| crystal | symmetry | system | method | remark | result |
|---|---|---|---|---|---|
| CuW23N48 | C222 | (101)-oriented surface | ML-GGA-PBEsol | - | surface energy 1.35 J/m2 |
| LiAg2VO4 | Pna21 | (201) surface, from the bulk band edges | ML-HSE | - | ionization energy 6.64 eV |
| PtCu2Zn | Pmmn | - | ML-PBEsol+SOC | - | phonon-limited resistivity at 300 K 5.2 μΩ cm |
| ThZrTe5 | C2/m | - | ML-r2SCAN+rVV10 | - | shear modulus 17.2 GPa |
| Ti2CCl2/ML α-In2Se3 (tetrahedral In down) | - | - | ML-r2SCAN+rVV10 | - | unrelaxed work of separation 0.22 J/m² |
| Sr4Zr2Sc7Bi2S19 | P-3 | - | ML-r2SCAN+rVV10 | - | energy of formation -2.02 eV/atom |
| Cu31O16 | R-3m | (0001)-oriented surface | ML-r²SCAN | - | work function 5.67 eV |
| bilayer Ta2NiTe6 | - | - | ML-r2SCAN+rVV10 | this method failed a lab check | work of separation 0.350 J/m² |